At the ML-r²SCAN with HSE06 band edges level, LaPt5 on InAs(110) (remark: this method failed a lab check) shows an n-type barrier height of -0.4 eV.